ML estimates for possibly hypothetical materials.

trigonal HgIrTeO₆ (No. 163) by ML-r²SCAN => shear modulus 34.5 GPa
1L-SnSe/Pt(110) interface by ML-r²SCAN+rVV10 with HSE06 band edges (remark: this method failed a lab check) => electron barrier 0.68 eV
tetragonal Sm₃GdCu₂Ge₄O₁₆ (No. 99), temperature: 300 by ML-r²SCAN+rVV10 => mean lattice thermal conductivity with one isotope of each element at 300 K by the Boltzmann equation in r2SCAN 3.17 W/(m K)
melt-quenched amorphous Al₂O₃–SiO₂–P₂O₅ (30.8 mol% Al₂O₃, 49.6 mol% SiO₂, 19.5 mol% P₂O₅) by ML-r²SCAN (remark: a learned potential made the glass) => static dielectric constant 4.77
orthorhombic ErMn₇CoCuO₁₄ (No. 26) by ML-HSE06 (remark: 4f levels left out) => predicted band gap 1.30 eV
hexagonal Ca₂Sc₆SbSe₇ (No. 194) by ML-r²SCAN => predicted band gap 0.00 eV
Li in Cu at 500 K by ML-r²SCAN => free energy of segregation to grain boundaries -0.25 eV
GdBiO2S (Cmcm) by ML-HSE06 => formation energy -2.11 eV per atom